Values estimated by a neural network (not simulated directly).

an ML model of a learned potential predicts that amorphous Al6Ge31Te63 has a mass density of 5.23 g/cm³. an ML model of the study of adsorption in HSE06+D4 (starting from r2SCAN+rVV10's structures) predicts that the (001) surface of Ir6Re2B8Br3 (P-1) has a HSE06-D4 adsorption energy of CO of -0.74 eV. ML-BEEF-vdW, on RPBE's structures gives a (1 1 0)-oriented surface of VMnGa5 (#65) a BEEF-vdW-computed energy of adsorption for CO of -1.20 eV. ML-r2SCAN+rVV10 predicts that the Ru(0001)/single-layer MoS2 junction has a work per unit area to rigidly separate the interface of 1.71 J m-2. ML-r2SCAN and r2SCAN+rVV10 predicts that Bi3InTe6 (#160) has a total (electronic + ionic) dielectric constant of 73. ML-HSE06 hybrid DFT predicts that a F-on-O substitution (F_{O}) in SrSnTeO6 (#149) (remark: further charges may be stable) has a (0/-1) thermodynamic transition level above the valence band edge of 3.66 eV. ML-r2SCAN and r2SCAN+rVV10 gives AlGe2Se (P63/mmc) a total (electronic + ionic) dielectric constant of 10.8. ML-r2SCAN+rVV10 predicts that the (110) surface of C6H4MnN5 (P1) has a surface energy σ of 0.23 J m-2. ML-r2SCAN with HSE06 band edges predicts that an interstitial H atom (H_{i}) in IrSbTe (#198) (optimal growth conditions for forming the defect) (remark: further charges may be stable) has a formation energy (E_F = E_g/2) of 1.16 eV. ML-r2SCAN+U predicts that V3Sc3W2O16 (#1) has a bulk modulus of 187 GPa. ML-r2SCAN+rVV10 predicts that the MgGeP2(110) [I-42d]/Sr3BiN(100) [Pm-3m] interface (remark: this method failed a lab check) has a work of interfacial separation of 1.40 J m-2. ML-r2SCAN meta-GGA gives amorphous Ge0.49Ba0.23Si0.17La0.11OxNy (N/(N+O) = 0.22) (remark: a learned potential made the glass) a static dielectric constant of 12.1.